# Output of a DFT surrogate for known or invented materials (not simulated directly)

We ran ML-r2SCAN+U and HSE06 on Cd1 Cr2 Mn1 O6 (space group R3) and found that its static dielectric constant is 13.0.
We ran ML-r2SCAN+rVV10 on Ge-Se-Te glass (29 at.% Se and 27 at.% Te, balance Ge) (remark: a learned potential made the glass) and found that its formation energy is -0.04 eV/atom.
When LaSe (2L) is calculated with ML-r2SCAN+rVV10 (remark: this method failed a lab check), the work of separation is 0.347 J/m².
We ran ML-r2SCAN meta-GGA on Ru34SiO2 (space group P-3m1) and found that its shear modulus is 196 GPa.
When Mg2Ir2Be (space group P4/mbm) is calculated with ML-r2SCAN meta-GGA, the phonon-limited resistivity at 300 K is 18.1 μΩ cm.
We ran ML-r2SCAN meta-GGA on Li₉H₃C₁₂S₂N₂O₄ (space group R3m) and found that its electronic permittivity by r2SCAN is 3.14.
We ran ML-HSE06 hybrid DFT on Co1 Fe2 Ga1 Ni2 O10 Zn2 (space group P2₁/c) and found that its predicted band gap is 2.92 eV.
We ran ML-r2SCAN meta-GGA on Hf and Sn on each other's sites in Hf3SnTeO10 (space group P-1) (charge: 0) and found that its energy to exchange two nearby atoms is -0.18 eV.